Surrogate-model predictions

When an indium dopant on a zirconium site neighboring interstitial nitrogen (In(Zr)–N(i)) in zircon-type ZrSiO4 is calculated with ML-HSE (remark: shallow levels aren't counted), the transition level ε(0/1+) measured down from the CBM is 4.07 eV.

We ran surrogate HSE on a substitutional carbon atom neighboring a substitutional chlorine atom (C(Si)–Cl(Si)) in elemental silicon-I (remark: shallow levels aren't counted) and found that its transition level ε(1−/0) measured from the VBM is 1.08 eV.

When a cadmium dopant on a cerium site neighboring an antimony dopant on a cerium site (Cd(Ce)–Sb(Ce)) in ceria (ceric oxide) is calculated with estimated HSE (remark: shallow levels aren't counted), the transition level ε(3−/1−) measured down from the CBM is 0.41 eV.

We ran ML-predicted HSE on a beryllium dopant on a hafnium site neighboring an indium dopant on a hafnium site (Be(Hf)–In(Hf)) in monoclinic hafnium(IV) oxide and found that its binding energy E_b (Be(Hf)⁰ + In(Hf)¹⁻ -> (Be(Hf)–In(Hf))¹⁻, positive means attraction) is 0.82 eV.

We ran ML-predicted HSE on a barium dopant on a gallium site neighboring a manganese dopant on a gallium site (Ba(Ga)–Mn(Ga)) in CuAu-I ordered InGaAs2 (ordered mixed crystal) (remark: shallow levels aren't counted) and found that its transition level ε(1−/0) measured down from the CBM is 0.25 eV.

When an arsenic dopant on a gallium site neighboring a zirconium dopant on a gallium site (As(Ga)–Zr(Ga)) in beta-gallium sesquioxide is calculated with ML-predicted HSE, the binding energy E_b (As(Ga)²⁺ + Zr(Ga)¹⁺ -> (As(Ga)–Zr(Ga))³⁺, positive means attraction) is -0.6 eV.

We ran estimated r²SCAN on diffusion of interstitial molybdenum in boron monoarsenide (space group F-43m) (zinc-blende, neutral charge state) and found that its migration barrier is 2.49 eV.

When a tin dopant on a molybdenum site neighboring a strontium dopant on a molybdenum site (Sn(Mo)–Sr(Mo)) in 2H-moly disulfide (space group P6_3/mmc) is calculated with estimated HSE (remark: shallow levels aren't counted), the transition level ε(1−/0) measured from the VBM is 0.22 eV.

When an arsenic dopant on a zirconium site neighboring an oxygen monovacancy (As(Zr)–V(O)) in hafnium zirconate (space group Pc) (ordered mixed crystal) is calculated with surrogate HSE, the binding energy E_b (As(Zr)¹⁻ + V(O)⁰ -> (As(Zr)–V(O))¹⁻, positive means attraction) is 1.43 eV.

We ran surrogate r²SCAN on diffusion of interstitial silicon in zinc monosulfide (space group F-43m) (zinc-blende, 2+ charge state) and found that its migration barrier is 1.11 eV.

When B on W's site next to Ti on W's site in 2H-WSe2 (space group P63/mmc) is calculated with ML-estimated HSE, the binding energy E_b (B(W)¹⁻ + Ti(W)⁰ -> (B(W)–Ti(W))¹⁻, positive means attraction) is 0.38 eV.

We ran surrogate HSE on a substitutional carbon atom neighboring a substitutional chlorine atom (C(Ge)–Cl(Ge)) in germanium-I and found that its binding energy E_b (Fermi level in the middle of the gap, positive means attraction) is 0.92 eV.

When a sodium dopant on an indium site neighboring interstitial sodium (Na(In)–Na(i)) in cubic diindium trioxide is calculated with ML-estimated HSE, the binding energy E_b (Na(In)²⁻ + Na(i)¹⁺ -> (Na(In)–Na(i))¹⁻, positive means attraction) is 1.27 eV.

We ran surrogate HSE on a lanthanum dopant on a beryllium site neighboring interstitial vanadium in alpha-beryllium monoxide (remark: shallow levels aren't counted) and found that its transition level ε(2−/1−) measured down from the CBM is 1.35 eV.

When a chlorine dopant on a carbon site neighboring a nitrogen dopant on a carbon site (Cl(C)–N(C)) in 4H-carborundum is calculated with ML-predicted HSE, the binding energy E_b (Cl(C)²⁺ + N(C)¹⁺ -> (Cl(C)–N(C))³⁺, positive means attraction) is -0.68 eV.

We ran ML-r²SCAN on diffusion of interstitial gallium in yttrium(III) fluoride (space group Pnma) (orthorhombic, 1- charge state) and found that its migration barrier is 0.67 eV.

When a nitrogen monovacancy neighboring interstitial potassium (V(N)–K(i)) in wurtzite aluminium nitride is calculated with estimated HSE (remark: shallow levels aren't counted), the transition level ε(2−/1−) measured down from the CBM is 0.04 eV.

We ran ML-HSE on Be on Al's site next to S on O's site in alpha-Al2O3 (space group R-3c) and found that its binding energy E_b (Be(Al)¹⁻ + S(O)¹⁺ -> (Be(Al)–S(O))⁰, positive means attraction) is 1.44 eV.

We ran surrogate HSE on an yttrium dopant on a zirconium site neighboring interstitial carbon (Y(Zr)–C(i)) in monoclinic zirconium(IV) oxide (space group P2_1/c) (remark: shallow levels aren't counted) and found that its transition level ε(1−/0) measured from the VBM is 3.32 eV.

When a substitutional titanium atom neighboring a substitutional zinc atom (Ti(C)–Zn(C)) in diamond (carbon) is calculated with ML-estimated HSE (remark: shallow levels aren't counted), the transition level ε(2−/1−) measured down from the CBM is 0.34 eV.

We ran ML-predicted HSE on Zr on B's site next to interstitial F in h-BN (space group P63/mmc) (remark: shallow levels aren't counted) and found that its transition level ε(0/2+) measured down from the CBM is 5.36 eV.

When a nitrogen dopant on a fluorine site neighboring a sulfur dopant on a fluorine site (N(F)–S(F)) in fluorite calcium difluoride is calculated with ML-predicted HSE, the binding energy E_b (N(F)⁰ + S(F)¹⁺ -> (N(F)–S(F))¹⁺, positive means attraction) is 3.38 eV.

We ran estimated r²SCAN on diffusion of interstitial carbon in trisilicon tetranitride (space group P6_3/m) (β-phase, 2+ charge state) and found that its migration barrier is 1.02 eV.

When a copper dopant on a zinc site neighboring a selenium dopant on an oxygen site (Cu(Zn)–Se(O)) in wurtzite zinc monoxide is calculated with estimated HSE, the binding energy E_b (Fermi level in the middle of the gap, positive means attraction) is 0.39 eV.

When an arsenic-on-gallium antisite defect neighboring interstitial chromium (As(Ga)–Cr(i)) in zinc blende gallium monoarsenide (space group F-43m) is calculated with surrogate HSE, the binding energy E_b (As(Ga)¹⁺ + Cr(i)¹⁺ -> (As(Ga)–Cr(i))²⁺, positive means attraction) is 0.32 eV.

We ran ML-HSE on a carbon dopant on an oxygen site neighboring a hafnium dopant on a lanthanum site (C(O)–Hf(La)) in A-lanthanum sesquioxide (remark: shallow levels aren't counted) and found that its transition level ε(1−/0) measured from the VBM is 3.36 eV.

When a cadmium dopant on a silicon site neighboring an oxygen monovacancy (Cd(Si)–V(O)) in α-quartz silicon(IV) oxide (space group P3_221) is calculated with ML-HSE, the binding energy E_b (Cd(Si)¹⁻ + V(O)²⁺ -> (Cd(Si)–V(O))¹⁺, positive means attraction) is 4.41 eV.

When a silicon dopant on an oxygen site neighboring interstitial lithium (Si(O)–Li(i)) in anatase (titanium(IV) oxide) is calculated with ML-HSE, the binding energy E_b (neutral pair from neutral constituents, positive means attraction) is 0.79 eV.

When diffusion of the Y(Mg)-V(Mg) complex in magnesium monoxide (space group Fm-3m) (rock-salt, 1- charge state) is calculated with ML-r²SCAN, the migration barrier is 2.79 eV.

We ran ML-predicted r²SCAN on diffusion of interstitial nitrogen in cadmium(II) telluride (space group F-43m) (zinc-blende, 1- charge state) and found that its migration barrier is 0.92 eV.

When a carbon dopant on an oxygen site neighboring a niobium dopant on a tin site (C(O)–Nb(Sn)) in cassiterite (tin(IV) oxide) is calculated with surrogate HSE, the binding energy E_b (C(O)¹⁻ + Nb(Sn)¹⁺ -> (C(O)–Nb(Sn))⁰, positive means attraction) is 0.64 eV.

We ran ML-predicted r²SCAN on diffusion of interstitial vanadium in yttrium oxide fluoride (space group R-3m) (rhombohedral, 2+ charge state) and found that its migration barrier is 2.11 eV.